Calculated results with some random noise added

Task: estimate the approximate DFT-HSE06 result for F on O's site next to interstitial H in bixbyite In2O3 (space group Ia-3).
Answer: E<sub>b</sub> (positive means attraction) for F<sub>O</sub>[+] + H<sub>i</sub>[+] ⇌ (F<sub>O</sub>–H<sub>i</sub>)[2+] -0.23 eV

Q: What does approximate DFT-HSE06 give for a silicon divacancy (V<sub>Si</sub>–V<sub>Si</sub>) in 4H-silicon carbide (remark: v_Si–v_Si(0) can rearrange into a lower defect; v_Si can rearrange into a lower defect)?
A: The E<sub>b</sub> (positive means attraction) for Fermi energy at mid-gap is -0.22 eV.

Task: estimate the approximate DFT-HSE06 result for a vacancy on the O sublattice next to N at the O position (V<sub>O</sub>–N<sub>O</sub>) in cuprite cuprous oxide.
Answer: E<sub>b</sub> (positive means attraction) for neutral defects 0.91 eV

Q: What does approximate DFT-HSE06 give for Mg at the Ga position next to C at the N position (Mg<sub>Ga</sub>–C<sub>N</sub>) in wurtzite gallium nitride?
A: The E<sub>b</sub> (positive means attraction) for neutral defects is 0.59 eV.

Q: What does approximate DFT-HSE06 give for C on O's site next to interstitial F in monoclinic ZrO2 (space group P21/c) (remark: C_O–F_i(0) can rearrange into a lower defect; the host may rearrange around C_O–F_i(0); C_O–F_i can rearrange into a lower defect; F_i can rearrange into a lower defect)?
A: The E<sub>b</sub> (positive means attraction) for C<sub>O</sub>[+] + F<sub>i</sub>[-] ⇌ (C<sub>O</sub>–F<sub>i</sub>)[0] is 2.29 eV.

Task: estimate the approximate DFT-HSE06 result for S on O's site next to S on O's site in monoclinic HfO2 (space group P21/c) (remark: a level of S_O–S_O may be missing).
Answer: E<sub>b</sub> (positive means attraction) for S<sub>O</sub>[2+] + S<sub>O</sub>[2+] ⇌ (S<sub>O</sub>–S<sub>O</sub>)[4+] 0.73 eV

Task: estimate the approximate DFT-HSE06 result for Sb on Si's site next to interstitial Si in diamond cubic Si (space group Fd-3m) (remark: the host may rearrange around Sb_Si–Si_i(-1)).
Answer: E<sub>b</sub> (positive means attraction) for Sb<sub>Si</sub>[+] + Si<sub>i</sub>[-] + e⁻ ⇌ (Sb<sub>Si</sub>–Si<sub>i</sub>)[-] 0.93 eV

Task: estimate the approximate DFT-HSE06 result for F on O's site next to F on O's site in alpha-Al2O3 (space group R-3c).
Answer: E<sub>b</sub> (positive means attraction) for F<sub>O</sub>[-] + F<sub>O</sub>[-] ⇌ (F<sub>O</sub>–F<sub>O</sub>)[2-] 1.01 eV

Task: estimate the approximate DFT-HSE06 result for Cl on O's site next to Li on Ga's site in beta-Ga2O3 (space group C2/m).
Answer: E<sub>b</sub> (positive means attraction) for neutral defects 4.62 eV

Task: estimate the approximate DFT-HSE06 result for Ta at the W position next to C at the S position (Ta<sub>W</sub>–C<sub>S</sub>) in 2H-tungsten disulfide (space group P6<sub>3</sub>/mmc).
Answer: E<sub>b</sub> (positive means attraction) for C<sub>S</sub>[-] + Ta<sub>W</sub>[-] ⇌ (C<sub>S</sub>–Ta<sub>W</sub>)[2-] -0.74 eV

Q: What does approximate DFT-HSE06 give for Sn at the Ga position next to Li at the Zn position (Sn<sub>Ga</sub>–Li<sub>Zn</sub>) in InGaZnO<sub>4</sub> (IGZO) (space group P2/m) (ordered alloy structure)?
A: The E<sub>b</sub> (positive means attraction) for neutral defects is 2.66 eV.

Q: What does approximate DFT-HSE06 give for a vacancy on the Sc sublattice next to N at the O position (V<sub>Sc</sub>–N<sub>O</sub>) in cubic scandium oxide (space group Ia-3) (remark: the host may rearrange around v_Sc(+2); a lower state of v_Sc(+2) may be missing)?
A: The E<sub>b</sub> (positive means attraction) for Fermi level at the host's own trapped hole's level is 3.82 eV.

Q: What does approximate DFT-HSE06 give for a vacancy on the N sublattice next to C at the N position (V<sub>N</sub>–C<sub>N</sub>) in 2H-aluminum nitride?
A: The E<sub>b</sub> (positive means attraction) for C<sub>N</sub>[-] + V<sub>N</sub>[-] ⇌ (C<sub>N</sub>–V<sub>N</sub>)[2-] is -0.4 eV.

Q: What does approximate DFT-HSE06 give for Zr at the Si position next to C at the O position (Zr<sub>Si</sub>–C<sub>O</sub>) in α-quartz silica (space group P3<sub>2</sub>21) (remark: the host may rearrange around C_O–Zr_Si(+1))?
A: The E<sub>b</sub> (positive means attraction) for C<sub>O</sub>[+] + Zr<sub>Si</sub>[0] ⇌ (C<sub>O</sub>–Zr<sub>Si</sub>)[+] is 1.04 eV.

Task: estimate the approximate DFT-HSE06 result for Mg at the B position next to Al at the B position (Mg<sub>B</sub>–Al<sub>B</sub>) in hexagonal boron nitride (remark: Al_B–Mg_B(-1) is lower with its parts further apart).
Answer: E<sub>b</sub> (positive means attraction) for Al<sub>B</sub>[0] + Mg<sub>B</sub>[-] ⇌ (Al<sub>B</sub>–Mg<sub>B</sub>)[-] 1.25 eV

Task: estimate the approximate DFT-HSE06 result for a vacancy on the O sublattice next to Si at the Ge position (V<sub>O</sub>–Si<sub>Ge</sub>) in argutite (germanium dioxide).
Answer: E<sub>b</sub> (positive means attraction) for Fermi energy at the valence band edge 0.07 eV

Q: What does approximate DFT-HSE06 give for an interstitial Li atom next to C at the As position (Li<sub>i</sub>–C<sub>As</sub>) in zinc-blende gallium arsenide?
A: The E<sub>b</sub> (positive means attraction) for neutral defects is 1.22 eV.